Machine-learning estimates, not calculations

At the surrogate HSE06 level, the Cl_Si-Cr_i associate in Si shows a binding energy (positive if they attract) (Cl_Si(+1) + Cr_i(+1) → Cl_Si–Cr_i(+2)) of 0.72 eV.